These calculated values have been blurred a little, so none is exact

When As(i) [+3] in Ga2O3 [C2/m] (β-phase) is calculated with approximate r2SCAN, the energy barrier for diffusion (excluding formation) (along [0 1 0]) is 1.19 eV.

We ran approximate HSE06 on interstitially diffusing H in charge state +1 in 4H-SiC and found that its kinetic barrier to long-range diffusion (within the (0 0 1) plane) is 0.56 eV.

When Al on Nb moving with a neighbouring V_Nb in bcc Nb is calculated with approximate r2SCAN, the diffusion barrier (in all three dimensions) is 0.86 eV.

When the Au interstitial in the -1 charge state in BAs [F-43m] (zinc-blende) is calculated with approximate r2SCAN, the hopping barrier for long-range diffusion (within the (1 1 -1) plane) is 1.31 eV.

We ran approximate r2SCAN on the +4 state of C on interstitial sites in rock-salt MgO and found that its migration barrier (in all three dimensions) is 2.61 eV.

We ran approximate r2SCAN on interstitially diffusing W in the +2 charge state in La2O3 [P-3m1] (hexagonal) and found that its diffusion barrier (within the (0 0 1) plane) is 1.83 eV.

When the -4 state of Sn_Hf with a neighbouring V_Hf in HfO2 [P21/c] (monoclinic) is calculated with approximate HSE06, the long-range migration barrier (along [0 0 1]) is 2.47 eV.

When interstitial Br in charge state +1 in Si (diamond-cubic) is calculated with approximate r2SCAN (remark: The program warned of excitonic_instability at the lowest form or on the highest hop, so an electronic state may not be the lowest; At the highest saddle the closed shell isn't the lowest electronic state; If the spin changes on the way, to 2 unpaired electrons, the barrier in r2SCAN in the smaller cell could be as low as 1.60 eV), the rate-limiting migration barrier (in all three dimensions) is 1.54 eV.

We ran approximate r2SCAN on interstitial platinum diffusion in MoS2 [P63/mmc] (bulk 2H, charge 0) (remark: r2SCAN's barrier changed by -0.10 eV from the smaller supercell to the larger, so it may not be converged in the cell's size) and found that its migration enthalpy (within the (0 0 1) plane) is 1.29 eV.

We ran approximate r2SCAN on the interstitial In atom in charge state +3 in CaF2 [Fm-3m] (fluorite-type) (remark: r2SCAN's barrier changed by -0.52 eV from the smaller supercell to the larger, so it may not be converged in the cell's size; In r2SCAN a form with the displaced host atom further from the guest, or the host further rearranged, lies up to 0.4 eV below the lowest compact form; The lowest form's or the saddle's largest moves, in the smaller cell and then in HSE06, add up to over 0.8 Å, so HSE06's value is less sure) and found that its diffusion barrier (in all three dimensions) is 2.13 eV.

When W_int carrying total charge +2 in Si2N2O (orthorhombic, unpaired electrons: 2) is calculated with approximate r2SCAN (remark: If the spin changes on the way, to 4 unpaired electrons, the barrier in r2SCAN could be as low as 0.76 eV; If the spin changes on the way, to 4 unpaired electrons, the barrier in HSE06 could be as low as 0.77 eV), the activation energy for migration (along [0 0 1]) is 1.18 eV.

When Ga_i, q = +3 in HfZrO4 [Pc] (ordered ferroelectric) is calculated with approximate HSE06, the migration barrier (along [1 0 0]) is 1.43 eV.

We ran approximate r2SCAN on Te(As) diffusing via V(As) in charge state +2 in InGaAs2 (ordered zinc-blende) (remark: The guest and the vacancy have formal charges of one sign, so they may repel, and be kept together only by the definition; In r2SCAN, at the highest saddle, a mostly filled level lies 0.22 eV above the host's conduction edge, so with that method's gap the defect may not hold this charge there) and found that its rate-limiting migration barrier (within the (0 0 1) plane) is 2.88 eV.

When P migration by the interstitial mechanism in Sc2O3 [Ia-3] (bixbyite, charge +5) is calculated with approximate r2SCAN (remark: r2SCAN's barrier changed by -0.66 eV from the smaller supercell to the larger, so it may not be converged in the cell's size), the kinetic barrier to long-range diffusion (in all three dimensions) is 2.24 eV.

We ran approximate r2SCAN on the +1 state of interstitially diffusing Ti in ZnTe [F-43m] (zinc-blende, unpaired electrons: 3) and found that its energy barrier for diffusion (excluding formation) (in all three dimensions) is 1.72 eV.

When vacancy-mediated S diffusion in BN [F-43m] (zinc-blende, on N's site, paired with a vacancy of N, charge +2) is calculated with approximate r2SCAN, the migration barrier (in all three dimensions) is 7.81 eV.

When interstitial phosphorus diffusion in ZnS [F-43m] (zinc-blende, charge -1) is calculated with approximate r2SCAN, the diffusion barrier (in all three dimensions) is 0.73 eV.

When La(i) with charge +3 in tetragonal SrTiO3 is calculated with approximate r2SCAN (remark: In r2SCAN a form with the displaced host atom further from the guest, or the host further rearranged, lies up to 0.8 eV below the lowest compact form), the migration barrier (in all three dimensions) is 1.04 eV.

We ran approximate r²SCAN on vanadium interstitial migration in zircon-type hafnium silicate [I4_1/amd, no. 141] (2+ charge state, unpaired electrons: 3) and found that its migration barrier along [0 0 1] is 1.1 eV.

When Zr migration by the vacancy mechanism in GeO2 [P42/mnm] (rutile, on Ge's site, paired with a vacancy of Ge, charge -4) is calculated with approximate HSE06, the migration barrier (along [1 1 0]) is 3.1 eV.

We ran approximate HSE06 on O-site F with an adjacent O vacancy in charge state +3 in Al2O3 [C2/m] (θ-phase) (remark: The guest and the vacancy have formal charges of one sign, so they may repel, and be kept together only by the definition) and found that its hopping barrier for long-range diffusion (along [0 1 0]) is 1.92 eV.

We ran approximate HSE06 on N migration by the interstitial mechanism in GaSb [F-43m] (zinc-blende, charge 0, unpaired electrons: 1) (remark: The search reached its limit of time before it had tried every likely hop, so a lower path is likelier than usual; The final single points moved r2SCAN's barrier by +0.23 eV, so it depends on the k-points, or on which electronic state a run finds) and found that its kinetic barrier to long-range diffusion (in all three dimensions) is 0.92 eV.

We ran approximate r2SCAN on interstitial Cr, q = +1 in zinc-blende CdTe (unpaired electrons: 5) (remark: The lowest form's or the saddle's largest moves, in the smaller cell and then in HSE06, add up to over 0.8 Å, so HSE06's value is less sure) and found that its migration barrier (in all three dimensions) is 0.24 eV.

When Ga-site Si with an adjacent Ga vacancy [-2] in zinc-blende GaAs is calculated with approximate HSE06, the long-range migration barrier (in all three dimensions) is 2.69 eV.

When Ar on interstitial sites, q = 0 in WSe2 [P63/mmc] (bulk 2H) is calculated with approximate r2SCAN (remark: r2SCAN's barrier changed by -0.32 eV from the smaller supercell to the larger, so it may not be converged in the cell's size), the migration enthalpy (within the (0 0 1) plane) is 1.59 eV.

We ran approximate r2SCAN on the -3 state of Al-site Fe with an adjacent Al vacancy in AlN (wurtzite, unpaired electrons: 5) and found that its migration barrier (within the (0 0 1) plane) is 2.33 eV.

We ran approximate HSE06 on H_int(+1) in SnO (tetragonal) and found that its activation energy for migration (within the (0 0 1) plane) is 0.42 eV.

When interstitial K in the +1 charge state in ZnSe (zinc-blende) is calculated with approximate r2SCAN, the migration enthalpy (in all three dimensions) is 0.46 eV.

When Ga migration by the interstitial mechanism in Y3Al5O12 [Ia-3d] (garnet, charge +1) is calculated with approximate r2SCAN, the kinetic barrier to long-range diffusion (in all three dimensions) is 0.42 eV.

When the Ar interstitial, q = 0 in YF3 (orthorhombic) is calculated with approximate r2SCAN (remark: In r2SCAN another form that isn't compact lies up to 0.2 eV below the one that the barrier counts from), the migration barrier (along [0 1 0]) is 0.18 eV.

We ran approximate r2SCAN on the B interstitial in Ru (hcp) and found that its migration barrier (along [0 0 1]) is 1.04 eV.

We ran approximate r2SCAN on H migration by the interstitial mechanism in Ti [P63/mmc] (hcp) and found that its migration enthalpy (in all three dimensions) is 0.65 eV.